Estimates, from a fitted model

Columns: ML-estimated band gap [electron volts]; ML-estimated thermal conductivity [W m⁻¹ K⁻¹]
Hg$_{0.05}$Zn$_{0.95}$SnAs$_{2}$ 0.57, 3.8
Fe$_{6.8}$Bi$_{0.2}$P$_{6}$O$_{24}$ 1.40, 5.1
SrNd$_{2}$Ti$_{3}$O$_{10}$ 3.32, 1.5
SrMgSiS$_{4}$ 4.10, 1.5
MgH$_{6}$C$_{4}$O$_{6}$ 5.84, 2.1
Be0.7Mg0.3GeAs2 1.44, 12
CsBa$_{4}$SrInO$_{7}$ 3.67, 0.8
Tl$_{4}$Zn$_{7}$CdS$_{10}$ 2.53, 1.0
Zn0.16Sn0.84O2 3.71, 18
Sr$_{3}$CdSe$_{4}$ 2.74, 1.6
Ba$_{3}$In$_{5}$Ag$_{3}$O$_{12}$ 2.43, 2.5
Li$_{2.7}$P$_{0.81}$Se$_{0.19}$ (#225) 2.49, 2.7
MgO$_{2}$ 6.15, 14
BaTl$_{0.5}$Cu$_{1.5}$GeS$_{4}$ 2.41, 0.64
Fe$_{0.02}$Ca$_{1.98}$HoTaO$_{6}$ 3.85, 2.4
LiTlTe$_{2}$ 0.54, 0.9
Cu3PS2.53Se1.47 (Pmn21) 1.89, 1.6
Cu$_{3}$PS$_{5}$F (#14) 2.14, 1.4
In$_{2}$SiAg$_{2}$S$_{6}$ 2.41, 0.72
Zr1.15Ta0.85N3.03O0.12 1.72, 4.6
Al$_{0.3}$Ga$_{0.7}$P 2.35, 30
CsAsP2S6 2.79, 1.0
ZrS$_{0.94}$O$_{1.06}$ 3.34, 5.9
KLi$_{3}$TiTe$_{4}$ 1.63, 1.0
K$_{3}$Tm$_{2}$Ag$_{3}$Sb$_{2}$As$_{2}$ 0.58, 0.9
Na$_{2}$Cd$_{3}$(SeO$_{3}$)$_{4}$ 4.75, 1.4
Li0.8CuAg0.2SnHgTe4 0.43, 0.8
Cu2ZnGe0.71As0.29Se4 1.31, 2.0
Na$_{2}$VCuSe$_{0.4}$S$_{3.6}$ 1.63, 1.2
Eu2TeSe 2.08, 2.1
BeCd$_{3}$Se$_{4}$ 2.27, 2.5
Ag2GeSe4Sr (I222) 1.40, 0.52